Estimated by a model fitted to DFT

CdF2(110) deposited on La2Zr2O7(110) by surrogate r2SCAN+rVV10 -> work of separation 1.27 J/m²
RhSi(110) deposited on YRh2(110) by surrogate r2SCAN+rVV10 -> work of separation 3.79 J/m²
CdTe(100) deposited on Sc2Se3(001) by surrogate r2SCAN+rVV10 -> work of separation 0.47 J/m²
NbGe2(10-10) deposited on LiBr(100) by surrogate r2SCAN+rVV10 (remark: this method failed a lab check: work of separation) -> work of separation 0.59 J/m²